Machine-learning estimates, not calculations

monoclinic ZrO2, substitutional Ga on the O site and Y substituting for Zr side by side by surrogate HSE06 (remark: shallow levels aren't counted) => 0/-1 ionization level above the VBM 3.18 eV
Si in Fd-3m, Pd_Si-V_Si pair with charge -2, diamond-cubic by ML-estimated r2SCAN => migration barrier 1.41 eV
4H-SiC in P63mc, C_i interstitial beside lithium replacing a carbon atom by ML-HSE06 (remark: shallow levels aren't counted) => transition level above valence band (-1/-2) 2.99 eV
α-GaN, nearest-neighbour pair of one C atom in place of a host N atom and Hf on the Ga sublattice by estimated HSE06 (remark: shallow levels aren't counted) => transition level above valence band (+1/0) 0.32 eV
bixbyite In2O3, Cl on the O sublattice in the first coordination shell of Al substituting for In by estimated HSE06 => E_B (neutral) 0.38 eV
2H-MoS2, Ga_Mo-Sn_Mo complex by surrogate HSE06 => binding energy evaluated at mid-gap -0.22 eV
HfO2 in Pca21, C_Hf-S_O complex by estimated HSE06 (remark: shallow levels aren't counted) => thermodynamic charge transition level (-4/-5) from the valence band 5.83 eV
β-Si3N4 in P63/m, nearest-neighbor pair of substitutional oxygen on the nitrogen sublattice and lanthanum replacing a silicon atom by estimated HSE06 (remark: shallow levels aren't counted) => -2/-4 level, VBM-referenced 5.66 eV
zinc-blende GaAs in F-43m, nearest-neighbour configuration of the Fe interstitial and one Mg atom in place of a host Ga atom by ML-estimated HSE06 => fixed-charge binding energy (q = 0) 0.5 eV
zinc-blende GaSb in F-43m, Mn interstitial directly beside a vacant Ga site by ML-estimated HSE06 (remark: shallow levels aren't counted) => 0/-1 charge-state transition energy above the VBM 0.17 eV
α-Al2O3, 1NN complex of Li occupying one Al site with Zr occupying one Al site by ML-estimated HSE06 => complex binding energy, Li_Al(-2) + Zr_Al(+1) → Li_Al–Zr_Al(-1) 1.32 eV
HfZrO4 in Pc, Sc on Zr's site next to interstitial Cu, an ordered alloy by ML-estimated HSE06 => binding energy of the pair in charge state +1 0.66 eV
AlN in P63mc, +2 state of the interstitial Cd atom, wurtzite by ML-r2SCAN => hopping barrier for long-range diffusion 0.9 eV
SiO2, Cu atom at an interstitial site in charge state +2, α-quartz by estimated r2SCAN => diffusion barrier 0.15 eV
wurtzite ZnO in P63mc, Li_Zn-Cl_i pair by estimated HSE06 => binding energy (positive if they attract) (Fermi level at the valence band's top) 1.01 eV
GeO2, interstitial N atoms, q = -3, rutile by ML-r2SCAN => activation energy for migration 1.7 eV
zinc-blende ZnTe, Be at an interstitial site immediately neighbouring Hf on the Zn sublattice by ML-estimated HSE06 (remark: shallow levels aren't counted) => +4/+2 ionization level above the VBM 0.5 eV
diamond-cubic Ge in Fd-3m, single H interstitial and a single Lu atom replacing Ge side by side by ML-estimated HSE06 => neutral complex dissociation energy 1.59 eV
anatase TiO2, complex of Sr occupying one Ti site and Hf on the Ti sublattice at nearest-neighbour separation by ML-predicted HSE06 => Fermi-level-dependent binding energy at the conduction band's bottom -0.07 eV
beta-Ga2O3, nearest-neighbor pair of a nickel interstitial and chlorine on the oxygen site by surrogate HSE06 => binding energy of the complex formed via Cl_O(+1) + Ni_i(+2) → Cl_O–Ni_i(+3) -0.81 eV
zinc-blende SiGe, N_Si-Cr_i pair, an ordered alloy by ML-predicted HSE06 (remark: shallow levels aren't counted) => ε(0/-1) − E_V 1.05 eV